Estimated by a model fitted to DFT

{"formula": "P6₃/mmc BaAgP (101̄0) with a Fm3̄m KCl (100) overlayer", "xc": "estimated r2SCAN+rVV10", "work of separation W_sep [J m-2]": 0.44}
{"formula": "Fd-3m YNi2(110) on Pca21 HfO2(110)", "xc": "estimated r2SCAN+rVV10", "remark": "this method failed a lab check: work of separation", "work of separation W_sep [J m-2]": 2.64}
{"formula": "P2₁2₁2 Pd₇Se₄ (100) with a Pm3̄m Sr₃SnO (100) overlayer", "xc": "estimated r2SCAN+rVV10", "work of separation W_sep [J m-2]": 2.22}
{"formula": "F4̄3m LiAlSi (100) with a Pbcm CaNb₂O₄ (100) overlayer", "xc": "estimated r2SCAN+rVV10", "work of separation W_sep [J m-2]": 1.47}
{"formula": "P4/nmm LaOCl(001) on P21/c NdSe2(100)", "xc": "estimated r2SCAN+rVV10", "work of separation W_sep [J m-2]": 0.83}
{"formula": "Cmcm Pd3S(001) on Cmcm ZrGe2(021)", "xc": "estimated r2SCAN+rVV10", "work of separation W_sep [J m-2]": 2.53}
{"formula": "I4̄ Ni₃P (110) with a P3̄m1 HfTe₂ (0001) overlayer", "xc": "estimated r2SCAN+rVV10", "work of separation W_sep [J m-2]": 0.86}
{"formula": "Na₂O (110) (antifluorite structure)/Na (110) interface", "xc": "estimated r2SCAN+rVV10", "remark": "this method failed a lab check: a work of adhesion's change between two substrates", "work of separation W_sep [J m-2]": 0.57}
{"formula": "P21/m HfSe3(001) on Pa-3 MgSe2(110)", "xc": "estimated r2SCAN+rVV10", "work of separation W_sep [J m-2]": 0.26}
{"formula": "P6₃/m Nb₃Te₄ (101̄0) with a Pm3̄m TiRu (100) overlayer", "xc": "estimated r2SCAN+rVV10", "work of separation W_sep [J m-2]": 2.36}
{"formula": "P2/c ScNbO4(110) on F-43m CdSe(110)", "xc": "estimated r2SCAN+rVV10", "work of separation W_sep [J m-2]": 0.46}
{"formula": "Pnnm FeSe₂ (010) with a Pnma PtSi (100) overlayer", "xc": "estimated r2SCAN+rVV10", "remark": "this method failed a lab check: work of separation", "work of separation W_sep [J m-2]": 1.46}